Learned estimates of DFT results for real and hypothetical materials.

ML-r²SCAN run on Ni9Cu2Ge (P4/mmm, No. 123) finished: solar-weighted absorptance of an optically thick sample = 30.3 %
ML-r²SCAN run on BaHfSi2O7 (C2, No. 5) finished: maximum longitudinal piezoelectric voltage coefficient g33* = 42 mV m/N
ML-r²SCAN run on Ta2Al4In9Ge9 (P-3m1) finished: imaginary part of the interband dielectric function at 1 eV = 46.0
ML-r²SCAN run on NaInTiOF6 (P21, No. 4) finished: elastic modulus (E) = 70 GPa
ML-HSE06 run on Fe2CrO2(BO3) (Pbam) finished: αe = 11.5 Å³ per formula unit
ML-r²SCAN run on CaPdSn5 (P4/mmm, No. 123) finished: reflectance at the dip minimum = 65.0 %
ML-r2SCAN+U and HSE06 run on Co3MnSe4 (P-43m, No. 215) finished: maximum longitudinal piezoelectric voltage coefficient g33* = 64 mV m/N
ML-r2SCAN+rVV10 run on amorphous TeO2-Al2O3-SnO2 (molar ratio 79.3:8.7:12) (remark: a learned potential made the glass) finished: average cation coordination = 4.24